Estimates, from a fitted model

Columns: ML-estimated total thermal conductivity [W m⁻¹ K⁻¹]; ML-estimated shear modulus [GPa]
HfPt₅ 19.6 95
Ga₂SnSb 27.0 27.3
SrHfSe3 0.96 30.9
Ca₂Mn₄CdSnP₆ 2.09 43.4
Pc Al₄MgSe₇ 1.53 19.9
Fe₂Ag₂IrSe₆ 1.16 18.5
Al₇Br₁₀ 1.43 6.8
F4̄3m Te₀.₀₂₂₄Zr₁.₀₉₇₆Ir₀.₉₈Si₀.₉ 5.9 105
Al₂TePtS₂O₁₄ 4.00 43.9
P₃O₄ 4.87 12.6
Rb₂SiHgTe₄ 0.472 8.3
P-62m Ce2Ho6Pb 0.94 23.9
Zr₀.₄Ti₀.₆CoSb 13.0 78
Sn₃NiP₄ 15.4 40.3
GaTi₆Te₈ 1.16 31.5
Zr0.8Ti0.2CoSb 11.6 80
Ba₂NaVO₅ 1.51 32.6
SrZnTeO 2.08 24.9
Ia3̄d Sr₂.₉₅₈Mn₀.₀₀₃Co₀.₀₉₉B₀.₁Al₁.₈₄Ge₃O₁₂ 3.55 73
P6₃ Dy₃CoCrS₇ 1.29 38.8
CuBiSe₂ 0.76 19.7
ReBr₅ 1.25 6.7
Al₀.₁₂Ga₀.₈₈Sb 12.1 33.0
LiBe2F5 3.99 23.4